{"formula": "Ba(OH)2·H2O", "sg": "No. 26", "xc": "ML-r2SCAN and r2SCAN+rVV10", "static k value": 8.4}
{"formula": "CsInMo2O8", "sg": "No. 164", "xc": "ML-PBE0", "static k value": 6.40}
{"formula": "Ba2ZnN2", "sg": "No. 139", "xc": "ML-r2SCAN and HSE06", "static k value": 29.3}
{"formula": "Fr2SiCl6", "sg": "Fm-3m", "xc": "ML-r2SCAN and r2SCAN+rVV10", "static k value": 4.81}
{"formula": "La2CaRuO6", "sg": "No. 148", "xc": "ML-r2SCAN and HSE06", "static k value": 26.0}
{"formula": "LiTm4BTe8", "sg": "No. 2", "xc": "ML-HSE06+D3", "static k value": 15.3}
{"formula": "Ca4AsF5", "sg": "C2/m", "xc": "ML-r2SCANh", "static k value": 10.9}
{"formula": "Al4Cr6Cu3AuS17", "sg": "No. 2", "xc": "ML-r2SCAN and HSE06", "static k value": 12.1}
{"formula": "NdSmGaScO6", "sg": "No. 2", "xc": "ML-HSE", "static k value": 22.1}
{"formula": "MgBe25Te26", "sg": "No. 143", "xc": "ML-r2SCANh", "static k value": 8.0}
{"formula": "ZnAsSe", "sg": "No. 198", "xc": "ML-r²SCAN", "static k value": 17.3}
{"formula": "Sr2ZrSiO6", "sg": "P21", "xc": "ML-r²SCAN", "static k value": 21.0}
{"formula": "pyrochlore gadolinium hafnate", "xc": "ML-GGA-PBEsol", "static k value": 37.7}
{"formula": "AgLuF4", "sg": "No. 141", "xc": "ML-r²SCAN", "static k value": 9.2}
{"formula": "SrAl2O(BO3)2", "sg": "No. 155", "xc": "ML-HSE", "static k value": 5.47}
{"formula": "K4CaPuMgBiO12", "sg": "No. 15", "xc": "ML-r2SCAN and r2SCAN+rVV10", "static k value": 12.3}